Approximate values from a learned model for real and hypothetical materials (not first-principles results)

Compound & Theory & Remark & Conduction band offset ΔE$_c$ (positive if lower in the first layer) [eV] \\
\hline
interface of InAs with In$_{0.625}$Al$_{0.375}$As$_{0.8125}$Sb$_{0.1875}$, (001) orientation, at the in-plane lattice constant of In$_{0.6875}$Al$_{0.3125}$As & ML-HSE06+SOC & this method failed a lab check & 0.53 \\
interface of InGaAs (In content 87.5%) with In$_{0.25}$Al$_{0.75}$As$_{0.5625}$Sb$_{0.4375}$, (001) orientation, at the in-plane lattice constant of In$_{0.875}$Ga$_{0.125}$As & ML-HSE06+SOC & this method failed a lab check & 1.16 \\
interface of ZnO with AlGaN (Al content 81.25%), (0001) orientation, at the in-plane lattice constant of GaN & ML-HSE06+SOC & this method failed a lab check & 1.40 \\
interface of ZnSe with Al$_{0.6875}$Ga$_{0.3125}$As$_{0.4375}$Sb$_{0.5625}$, (001) orientation, at the in-plane lattice constant of InP & ML-HSE06+SOC & this method failed a lab check & 0.59 \\
interface of CdTe with Hg$_{0.5}$Mg$_{0.5}$S$_{0.25}$Te$_{0.75}$, (110) orientation, at the in-plane lattice constant of In$_{0.75}$Al$_{0.25}$Sb & ML-HSE06+SOC & this method failed a lab check & -0.52 \\
In0.3125Ga0.6875Sb/In0.1875Ga0.8125Sb on GaSb(001) & ML-HSE06+SOC & this method failed a lab check & 0.02 \\
GaAs0.8125P0.1875/In0.3125Ga0.6875As0.8125P0.1875 on GaAs(001) & ML-HSE06+SOC & this method failed a lab check & -0.29 \\
MgS0.9375Te0.0625/GaAs on InP(001) & ML-HSE06+SOC & this method failed a lab check & -0.87 \\